Predictions of a model fitted to DFT for known or invented materials.

La5Y10Zn3In12 (P4/mmm) | ML-DFT (r2SCAN) | volume-specific absorption cross-section σ_abs/V of a small sphere in H₂O (400–700 nm) 16.6 μm²/μm³
CuPo (P4/nmm) | ML-r2SCAN+rVV10 | volume-specific absorption cross-section σ_abs/V of a small sphere in H₂O (400–700 nm) 27.9 μm²/μm³
CaTa3SnGe2 (Cm) | ML-r2SCAN+rVV10 | volume-specific absorption cross-section σ_abs/V of a small sphere in H₂O (400–700 nm) 12.4 μm²/μm³
Hf2TaZn6Ni17 (Fddd) | ML-DFT (r2SCAN) | volume-specific absorption cross-section σ_abs/V of a small sphere in H₂O (400–700 nm) 14.9 μm²/μm³